Predictions of a model fitted to DFT for possibly hypothetical materials (not first-principles results).

1. BiIn$_2$Se$_4$ (space group No. 126), point defect Sb$_{Se}$: ML-HSE (remark: further charges may be stable) (0/+1) thermodynamic transition level above the valence band edge 0.62 eV
2. orthorhombic ZnGeN$_2$ (100)/cubic ZrO$_2$ (111) heterojunction: ML-r²SCAN+rVV10 with HSE06 band edges ΔE$_v$ (ZnGeN$_2$ relative to ZrO$_2$) 1.46 eV